# Estimates from a network trained on simulations for possibly hypothetical materials (not calculations)

cesium niobium oxide Cs₅Nb₁₂O₃₂ [#8] by ML-r2SCAN → plasma energy 0.5 eV